# Approximate values from a learned model for known or invented materials (not calculations)

| Compound | Theory | Remark | φ_Bn [eV] |
|---|---|---|---|
| H-terminated diamond(001) with a RhSi overlayer | ML-r2SCAN with HSE06 band edges | this method failed a lab check | 4.89 |
| 4H-SiC(000-1) with a TiSb overlayer | ML-r2SCAN with HSE06 band edges | this method failed a lab check | 1.13 |